Surrogate-model predictions (not first-principles results).

rhombohedral HfZr7Ge2Se7O13 (space group R3m, no. 160); ML-HSE06; electronic part of the relative permittivity (ε_el): 6.4
amorphous Fe68Si17Ge8Zr7; ML-r²SCAN (remark: a learned potential made the glass); energy of formation ΔE_f: -0.1 eV/atom